# Properties predicted by machine learning for materials that may not exist (not first-principles results)

formula & symmetry & system & functional & remark & result \\
\hline
Ni (111)/MnP-structured PtSi (111) interface & - & - & ML-r2SCAN+rVV10 & this method failed a lab check & interfacial cleavage energy 3.5 J/m2 \\
Os3Ga on amorphous SiO2 & - & - & ML-r²SCAN & a learned potential made the glass & unrelaxed work of separation 0.4 J/m2 \\
orthorhombic Al$_{2}$Te$_{2}$S & C222$_{1}$ & S vacancy (V$_{S}$) & ML-HSE & further charges may be stable & (0/-) level relative to the valence band maximum 2.2 eV \\
monoclinic KEuBeO$_{3}$ & C2/m & (1 0 0) facet & ML-r²SCAN & - & γ$_{surf}$ 0.6 J/m2 \\